According to ML-r2SCAN+rVV10 with HSE06 band edges, NiMnSb(111) (F-43m) on top of MgTiO3(0001) (R-3) (remark: this method failed a lab check) has an n-type SBH of 0.80 eV.